# Learned estimates of DFT results

| Compound | Space group | Theory | Remark | Estimated bandgap energy [eV] |
|---|---|---|---|---|
| CaCo2Sn2 | C2/m | ML-HSE06 | - | 0.00 |
| Na2BaSi2O6 | P2_1 | ML-HSE06 | - | 5.98 |
| C4H6N7AgO2 | P2_1/c | ML-HSE06 | - | 3.94 |
| ThMg35B72 | P6/mmm | ML-HSE06 | - | 0.00 |
| Mg3CdInCuGeSe8 | C2 | ML-HSE06 | - | 1.61 |
| CsLuCdSe3 | Cmcm | ML-HSE06 | - | 3.01 |
| Li2ZrTi3N6 | P-1 | ML-HSE06 | - | 1.64 |
| NiZrF6 | Pm | ML-HSE06 | - | 6.29 |
| ZnMoS4 | I-4 | ML-HSE06 | - | 1.39 |
| CaLaGdNpO8 | C2 | ML-HSE06 | - | 2.32 |
| Sr2Zn7F18 | P-1 | ML-HSE06 | - | 6.55 |
| Sr3Ca3Ag6Sn3Bi7 | P-3m1 | ML-HSE06 | - | 0.00 |
| NaCoZr2O6 | Cm | ML-HSE06 | - | 3.66 |
| Sc4Al6Cr3Ga3O24 | Ibca | ML-HSE06 | - | 4.71 |
| FeScTaSe3 | I222 | ML-HSE06 | - | 0.39 |
| Er4CdS2 | Cmcm | ML-HSE06 | 4f levels left out | 0.00 |
| neodymium triperchlorate | P6_3/m | ML-HSE06 | 4f levels left out | 7.27 |
| Rb2LiBP2 | C2/m | ML-HSE06 | - | 2.59 |
| Cs2K(BO3)2 | C2/m | ML-HSE06 | - | 0.78 |
| Si2PdS3O3 | Aem2 | ML-HSE06 | - | 1.89 |
| C22H27Br2NMg | C2 | ML-HSE06 | - | 4.41 |
| HfAlVTe8O24 | P312 | ML-HSE06 | - | 3.08 |
| Zn4Si10O23F2 | C2 | ML-HSE06 | - | 5.92 |
| ZnCdIn4Si2As8 | I-4 | ML-HSE06 | - | 1.02 |
| Mg3InN3 | P42/nmc | ML-DD-RSH-CAM | - | 1.84 |
| dicesium uranium hexabromide | Fm-3m | ML-HSE06 | - | 3.08 |
| CrAg2O4 | Pbcm | ML-HSE06 | - | 2.35 |
| Ra2InVO6 | Fm-3m | ML-HSE06 | - | 3.01 |
| Ca2MoF8 | C2/m | ML-HSE06 | - | 2.52 |
| ordered Mg0.25Zn0.75S | I4/mmm | ML-G0W0 with spin-orbit coupling | - | 1.90 |
| Mg2Sc2TiGe7 | Cmcm | ML-HSE06 | - | 0.00 |
| emplectite CuBiS2 | - | ML-HSE06 with spin-orbit coupling | - | 1.28 |